amorphous Sb56Ti33La11 oxide was studied in ML-r²SCAN with HSE06's shift (remark: a learned potential made the glass; this method failed a lab check), where its refractive index at 633 nm equals 2.130. Within ML-r²SCAN with HSE06's shift, melt-quenched amorphous Si-Ge-Al-O (cation ratio Si:Ge:Al = 87:9:4) (remark: a learned potential made the glass; this method failed a lab check) is found to have a refractive index at 633 nm of 1.477. melt-quenched amorphous silicon zirconium boron oxide (Si0.48Zr0.34B0.18O1.91) was studied in ML-r²SCAN with HSE06's shift (remark: a learned potential made the glass; this method failed a lab check), where its refractive index at 633 nm equals 1.702. melt-quenched amorphous Si16.9Ta8.5Zn6.6Al4.8O51.8N11.4 was studied in ML-r²SCAN with HSE06's shift (remark: a learned potential made the glass; this method failed a lab check), where its refractive index at 633 nm equals 1.831. Within ML-r²SCAN with HSE06's shift, melt-quenched amorphous tin indium hafnium oxide (Sn0.42In0.31Hf0.27O1.845) (remark: a learned potential made the glass; this method failed a lab check) is found to have a refractive index at 633 nm of 2.065. Within ML-r²SCAN with HSE06's shift, amorphous Si83Sr17 oxynitride with 65% N (remark: a learned potential made the glass; this method failed a lab check) is found to have a refractive index at 633 nm of 1.858. Within ML-r²SCAN with HSE06's shift, melt-quenched amorphous silicon scandium germanium oxide (Si0.61Sc0.22Ge0.17O1.89) (remark: a learned potential made the glass; this method failed a lab check) is found to have a refractive index at 633 nm of 1.607. Within ML-r²SCAN with HSE06's shift, melt-quenched amorphous titanium zirconium strontium oxide (Ti0.5Zr0.3Sr0.2O1.8) (remark: a learned potential made the glass; this method failed a lab check) is found to have a refractive index at 633 nm of 2.163. melt-quenched amorphous W-Ge-Zr-O (cation ratio W:Ge:Zr = 93:4:3) was studied in ML-r²SCAN with HSE06's shift (remark: a learned potential made the glass; this method failed a lab check), where its refractive index at 633 nm equals 1.906. melt-quenched amorphous Ca35.5Si11.2O44.3N9.1 was studied in ML-r²SCAN with HSE06's shift (remark: a learned potential made the glass; this method failed a lab check), where its refractive index at 633 nm equals 1.851. Within ML-r²SCAN with HSE06's shift, melt-quenched amorphous indium tin tellurium zinc oxide (In0.4Sn0.31Te0.15Zn0.14O1.66) (remark: a learned potential made the glass; this method failed a lab check) is found to have a refractive index at 633 nm of 2.098. Within ML-r²SCAN with HSE06's shift, melt-quenched amorphous tin silicon zinc gallium oxide (Sn0.48Si0.2Zn0.18Ga0.14O1.75) (remark: a learned potential made the glass; this method failed a lab check) is found to have a refractive index at 633 nm of 1.911. amorphous Ti89Pb11 oxide was studied in ML-r²SCAN with HSE06's shift (remark: a learned potential made the glass; this method failed a lab check), where its refractive index at 633 nm equals 2.438. Within ML-r²SCAN with HSE06's shift, melt-quenched amorphous Si20.5Al12Ca10.3O33.2N24 (remark: a learned potential made the glass; this method failed a lab check) is found to have a refractive index at 633 nm of 1.805. melt-quenched amorphous hafnium aluminum tantalum oxide (Hf0.6Al0.32Ta0.08O1.88) was studied in ML-r²SCAN with HSE06's shift (remark: a learned potential made the glass; this method failed a lab check), where its refractive index at 633 nm equals 1.997. melt-quenched amorphous H-Mo-Ni-O (28 at.% Mo, 28 at.% Ni and 6 at.% O, balance H, density 2.348 g/cm³) was studied in ML-r²SCAN with HSE06's shift (remark: a learned potential made the glass; this method failed a lab check), where its refractive index at 633 nm equals 2.625.